Estimates from a network trained on simulations for real and hypothetical materials (not calculations).

NbGe2(10-11) (P6_222)/AlAs(110) (F-43m) interface
functional: ML-r2SCAN+rVV10 with HSE06 band edges
remark: this method failed a lab check
n-type Schottky barrier: 0.88 eV

ZrGe(010) (Pnma)/MoTe2(0001) (P6_3/mmc) interface
functional: ML-r2SCAN+rVV10 with HSE06 band edges
remark: this method failed a lab check
n-type Schottky barrier: 0.25 eV

ZrPtGe(001) (Pnma)/MgI2(0001) (P-3m1) interface
functional: ML-r2SCAN+rVV10 with HSE06 band edges
remark: this method failed a lab check
n-type Schottky barrier: 1.01 eV

LaPd3(111) (Pm-3m)/Ge(111) (Fd-3m) interface
functional: ML-r2SCAN+rVV10 with HSE06 band edges
remark: this method failed a lab check
n-type Schottky barrier: 0.71 eV

W2C(101) (Pbcn)/BiOCl(001) (P4/nmm) interface
functional: ML-r2SCAN+rVV10 with HSE06 band edges
remark: this method failed a lab check
n-type Schottky barrier: -0.34 eV

Cmce Ga(111) on Ia-3 Dy2O3(110)
functional: ML-r2SCAN+rVV10 with HSE06 band edges
remark: this method failed a lab check; 4f levels left out
n-type Schottky barrier: 1.58 eV

YPt3(100) (Pm-3m)/K2Te(111) (Fm-3m) interface
functional: ML-r2SCAN+rVV10 with HSE06 band edges
remark: this method failed a lab check
n-type Schottky barrier: 0.54 eV

Hf2Si(001) (I4/mcm)/Ga2AsP(001) (P-4m2) [zincblende (100)] interface
functional: ML-r2SCAN+rVV10 with HSE06 band edges
remark: this method failed a lab check
n-type Schottky barrier: 1.10 eV

Pnnm NiSb2(010) on Ia-3d Y3Al5O12(100)
functional: ML-r2SCAN+rVV10 with HSE06 band edges
remark: this method failed a lab check
n-type Schottky barrier: 2.46 eV

C2/c Pd5B2(100) on P-4m2 CdZnTe2(100) [zincblende (110)]
functional: ML-r2SCAN+rVV10 with HSE06 band edges
remark: this method failed a lab check
n-type Schottky barrier: 0.82 eV

IrSi(101) (Pnma)/ZrO2(111) (Fm-3m) interface
functional: ML-r2SCAN+rVV10 with HSE06 band edges
remark: this method failed a lab check
n-type Schottky barrier: 1.37 eV

Ag(110) (Fm-3m)/YPO4(100) (I4_1/amd) interface
functional: ML-r2SCAN+rVV10 with HSE06 band edges
remark: this method failed a lab check
n-type Schottky barrier: 3.32 eV